Estimates for ideal, clean interfaces

[ML-r2SCAN+rVV10] rhombohedral Ni3S2 (10-11) covered by α-Ti3SiC2 (0001): work of separation = 3.9 J m-2